Compound  Method  Remark  Result
interface of indium phosphide with In$_{0.25}$Al$_{0.375}$Ga$_{0.375}$As, pseudomorphic on ZnTe(001)  ML-HSE06+SOC  this method failed a lab check  valence band step from In$_{0.25}$Al$_{0.375}$Ga$_{0.375}$As to InP -0.31 eV
interface of MgS$_{1-x}$Se$_x$ (x = 0.0625) with Zn$_{0.0625}$Mg$_{0.9375}$S$_{0.75}$Se$_{0.25}$, pseudomorphic on GaAs(001)  ML-HSE06+SOC  this method failed a lab check  valence band step from Zn$_{0.0625}$Mg$_{0.9375}$S$_{0.75}$Se$_{0.25}$ to MgS$_{0.9375}$Se$_{0.0625}$ -0.32 eV
In0.3125Ga0.6875As/Al0.5625Ga0.4375As0.5Sb0.5 on In0.5Al0.5As(001)  ML-HSE06+SOC  this method failed a lab check  valence band step from Al$_{0.5625}$Ga$_{0.4375}$As$_{0.5}$Sb$_{0.5}$ to In$_{0.3125}$Ga$_{0.6875}$As -0.08 eV
interface of ZnSe$_{1-x}$Te$_x$ (x = 0.6875) with GaAs$_{1-x}$Sb$_x$ (x = 0.5625), pseudomorphic on AlSb(001)  ML-HSE06+SOC  this method failed a lab check  valence band step from GaAs$_{0.4375}$Sb$_{0.5625}$ to ZnSe$_{0.3125}$Te$_{0.6875}$ -0.68 eV
interface of Zn$_{0.75}$Cd$_{0.25}$Se$_{0.4375}$Te$_{0.5625}$ with GaAs$_{1-x}$P$_x$ (x = 0.0625), pseudomorphic on InP(001)  ML-HSE06+SOC  this method failed a lab check  valence band step from GaAs$_{0.9375}$P$_{0.0625}$ to Zn$_{0.75}$Cd$_{0.25}$Se$_{0.4375}$Te$_{0.5625}$ -0.37 eV
Al0.25Ga0.75N/Mg0.25Cd0.0625Zn0.6875O on AlN(10−10)  ML-HSE06+SOC  this method failed a lab check  valence band step from Mg$_{0.25}$Cd$_{0.0625}$Zn$_{0.6875}$O to Al$_{0.25}$Ga$_{0.75}$N -0.10 eV
Al0.5625Ga0.4375As0.1875Sb0.8125/GaSb on InP0.75Sb0.25(001)  ML-HSE06+SOC  this method failed a lab check  valence band step from GaSb to Al$_{0.5625}$Ga$_{0.4375}$As$_{0.1875}$Sb$_{0.8125}$ -0.38 eV
AlAs0.125Sb0.875/In0.6875Ga0.3125As0.4375Sb0.5625 on GaSb(001)  ML-HSE06+SOC  this method failed a lab check  valence band step from In$_{0.6875}$Ga$_{0.3125}$As$_{0.4375}$Sb$_{0.5625}$ to AlAs$_{0.125}$Sb$_{0.875}$ -0.35 eV
interface of GaP$_{1-x}$Sb$_x$ (x = 0.8125) with In$_{0.625}$Al$_{0.25}$Ga$_{0.125}$Sb, pseudomorphic on InAs(001)  ML-HSE06+SOC  this method failed a lab check  valence band step from In$_{0.625}$Al$_{0.25}$Ga$_{0.125}$Sb to GaP$_{0.1875}$Sb$_{0.8125}$ -0.15 eV
AlAs0.5625Sb0.4375/GaAs0.875P0.125 on GaAs(001)  ML-HSE06+SOC  this method failed a lab check  valence band step from GaAs$_{0.875}$P$_{0.125}$ to AlAs$_{0.5625}$Sb$_{0.4375}$ 0.21 eV
interface of CdS$_{1-x}$Se$_x$ (x = 0.3125) with In$_x$Al$_{1-x}$P (x = 0.5625), pseudomorphic on AlAs(110)  ML-HSE06+SOC  this method failed a lab check  valence band step from In$_{0.5625}$Al$_{0.4375}$P to CdS$_{0.6875}$Se$_{0.3125}$ -0.38 eV
In0.75Al0.25As/Cd0.5625Mg0.4375Se on Hg0.1875Cd0.8125Se(110)  ML-HSE06+SOC  this method failed a lab check  valence band step from Cd$_{0.5625}$Mg$_{0.4375}$Se to In$_{0.75}$Al$_{0.25}$As 1.14 eV
interface of In$_x$Ga$_{1-x}$N (x = 0.375) with In$_x$Ga$_{1-x}$N (x = 0.0625), pseudomorphic on ZnO(0001)  ML-HSE06+SOC  this method failed a lab check  valence band step from In$_{0.0625}$Ga$_{0.9375}$N to In$_{0.375}$Ga$_{0.625}$N 0.30 eV
interface of In$_{0.5625}$Ga$_{0.4375}$As$_{0.875}$P$_{0.125}$ with magnesium selenide, pseudomorphic on GaAs(001)  ML-HSE06+SOC  this method failed a lab check  valence band step from MgSe to In$_{0.5625}$Ga$_{0.4375}$As$_{0.875}$P$_{0.125}$ 1.86 eV
interface of Hg$_x$Cd$_{1-x}$S (x = 0.5625) with In$_{0.125}$Al$_{0.875}$As$_{0.5625}$Sb$_{0.4375}$, pseudomorphic on In$_{0.3125}$Ga$_{0.6875}$As(001)  ML-HSE06+SOC  this method failed a lab check  valence band step from In$_{0.125}$Al$_{0.875}$As$_{0.5625}$Sb$_{0.4375}$ to Hg$_{0.5625}$Cd$_{0.4375}$S -1.00 eV
GaAs0.9375P0.0625/Zn0.1875Cd0.8125S on InP(110)  ML-HSE06+SOC  this method failed a lab check  valence band step from Zn$_{0.1875}$Cd$_{0.8125}$S to GaAs$_{0.9375}$P$_{0.0625}$ 1.47 eV